{"formula": "monoclinic BeB4S7", "sg": "C2, No. 5", "xc": "ML-r²SCAN", "bulk modulus [GPa]": 103}